Provenance: each value below was estimated by a machine-learned model emulating the named method, and none was calculated or measured. Some random noise has been added.

The segregation energy per dopant atom that ML-predicted r2SCAN assigns to a single Zn atom replacing Si in the interfacial region of amorphous ErLaO3/Si(001) (remark: an idealized interface; a learned potential made the glass) is about -0.22 eV.
For a single Hf interstitial at the plane of contact between Mo2B (relaxed from COD 1511240) and Si(001) (remark: an idealized interface), ML-predicted r2SCAN gives the solute segregation energy (energy with the dopant at its preferred interface site less that with it in the semiconductor) as -2.4 eV.
Using ML-predicted r2SCAN, we find that the segregation energy (negative when the best interface site is more stable than a site inside the semiconductor) for the Te_Si substitutional defect at the interface between amorphous HfTiO4 and Si(001) (remark: an idealized interface; a learned potential made the glass) is -1.2 eV.
For the segregation energy (minimum dopant energy over interface sites minus its energy within the semiconductor) of the Mo_i defect located at the Ge(001)/amorphous Zr0.8Sc0.2O1.9 boundary (remark: an idealized interface; a learned potential made the glass), ML-predicted r2SCAN yields -1.48 eV.
At the ML-predicted r2SCAN level, the segregation energy (dopant energy at the best interface site minus that inside the semiconductor) for a single Au interstitial at the interface of SiGe(110) with an overlayer of Mn5Ge3 (remark: an idealized interface) is -2.93 eV.
Within the ML-predicted r2SCAN approximation, the minimum segregation energy (interface minus semiconductor interior, at the most favourable site) for Y3Au2 on SiGe(001) with Pt at an interstitial site at the interface (remark: an idealized interface) takes the value -2.7 eV.
The short answer is that the ML-predicted r2SCAN dopant segregation energy (best interface site relative to the semiconductor interior, negative if the interface is preferred) for the W_i defect at the interface between Ni3Si and Ge(111) (remark: an idealized interface) is -3.2 eV.
Checked the ML-predicted r2SCAN best-site segregation energy (interface minus semiconductor interior) for an extra B atom between lattice sites at the NiGa/Si(111) interface (remark: an idealized interface) and got -3.1 eV.
If ML-predicted r2SCAN is used for the Gd3Si5/SiGe(110) heterointerface hosting C at an interstitial site (remark: an idealized interface), the resulting interface segregation energy (referenced to the dopant inside the semiconductor, negative if the best interface site attracts it) is -3.5 eV.
We consider Mg on a host lattice site at the Si(001) face beneath a layer of ZrAg (remark: an idealized interface), for which the ML-predicted r2SCAN best-site segregation energy is about -3.5 eV.
This section concerns Pd3B (relaxed from COD 1511295) on Si(001) with the Al_Si substitutional defect at the interface (remark: an idealized interface), whose segregation energy (dopant energy at the best interface site minus that inside the semiconductor) in ML-predicted r2SCAN is -1.9 eV.
Applied to the Mn interstitial at the interface that SiGe(001) forms with MoIr (relaxed from COD 1523679) (remark: an idealized interface), ML-predicted r2SCAN gives the interface segregation energy as about -2.09 eV.
The ML-predicted r2SCAN number for the interfacial segregation energy of one C atom in an interstitial position where amorphous Y2O3 meets SiGe(001) (remark: an idealized interface; a learned potential made the glass) is about -2.2 eV.
